Rough figures, taken from calculations and perturbed at random.

The solute-vacancy binding energy (positive when binding is favorable) that approximate r2SCAN meta-GGA assigns to migration of the Cu_Ru–Va_Ru pair in Ru is about 0.20 eV.
We report the approximate r2SCAN meta-GGA solute-vacancy binding energy (positive when binding is favorable) for migration of the Al_Ti–Va_Ti pair in hcp Ti as about 0.0 eV.
Property: solute-vacancy binding energy (positive when binding is favorable); system: migration of the Zr_Ru–Va_Ru pair in Ru; approximate r2SCAN meta-GGA value: 0.5 eV.
Property: solute-vacancy binding energy (positive when binding is favorable); system: migration of the Cu_W–Va_W pair in W; approximate r2SCAN meta-GGA value: 0.3 eV.
The table lists the approximate r2SCAN meta-GGA solute-vacancy binding energy (positive when binding is favorable) for migration of the Si_Nb–Va_Nb pair in Nb as 0.56 eV.
The approximate r2SCAN meta-GGA number for the solute-vacancy binding energy (positive when binding is favorable) of Cu migration by the vacancy mechanism in Al (Fm-3m, fcc, on Al's site, paired with a vacancy of Al) is about 0.09 eV.
If approximate r2SCAN meta-GGA is used for migration of the Si_Ir–Va_Ir pair in Ir, the resulting solute-vacancy binding energy (positive when binding is favorable) is 0.19 eV.
